Estimates, from a fitted model

For each compound: ML-estimated bulk modulus [GPa]; ML-estimated enthalpy of formation [eV/atom]; ML-estimated thermal conductivity [W/(m K)]; ML-estimated elastic modulus E [GPa]; ML-estimated average volume per atom [Å³]
BaAg2Se2 = 47 -1.03 0.64 47.5 26
Sc0.2Zr0.3F3.8 = 13 -2.07 1.58 21.3 15.6
CTiGe$_{2}$O$_{6}$ = 60 -2.01 4.60 86 13.9
YB$_{12}$Ru$_{4}$ = 250 -0.40 19.7 394 9.3
Ti$_{0.49}$Zr$_{0.51}$ = 90 -0.04 19.3 94 21
RuVO$_{4}$ = 170 -1.78 7.8 195 10.9
KY2F7 = 73 -4.19 2.91 93 14.2
TaBaS$_{2}$ = 70 -1.56 1.93 90 23
Mg$_{0.9}$Mn$_{0.1}$O$_{2}$H$_{2}$ = 44 -1.84 7.8 84 8.2
Ba$_{3}$Cr$_{0.01}$W$_{0.99}$NbO$_{8.5}$ (#166) = 90 -3.02 1.18 127 14.8
K$_{0.7275}$Ag$_{0.0225}$CoO$_{2}$ = 58 -1.45 4.26 67 14.3
EuSn$_{2}$ = 45 -0.66 11.2 63 28
Ce$_{2}$TlIn$_{8}$ (#123) = 59 -0.41 19.2 68 26
AlMo = 180 -0.28 35.6 246 15.1
Al$_{2}$HgTe$_{4}$ = 33 -0.50 1.18 44.9 31
Cu$_{9.1603}$Zn$_{0.3817}$Pd$_{0.442}$Sn$_{3.016}$ = 110 -0.09 57 122 14.2
KMgSe$_{3}$ = 25 -1.03 0.97 34.9 27
Cd$_{2}$I$_{2}$O$_{7}$ = 47 -0.76 1.15 55 15.6
R-3 MgSiTe3 = 32 -0.51 1.23 39.4 30
Pb$_{2}$Cu$_{0.03}$Ag$_{0.97}$ = 53 0.05 21.0 34.6 25
Na$_{1.96}$Li$_{0.04}$CO$_{3}$ = 42 -1.96 1.77 54 11.5
Eu$_{5}$Tb$_{3}$O$_{12}$ = 140 -3.62 3.85 161 15.0
SiV2 = 190 -0.55 12.6 271 13.3
TiFe$_{1.6}$Cr$_{0.4}$ = 190 -0.24 12.2 215 12.8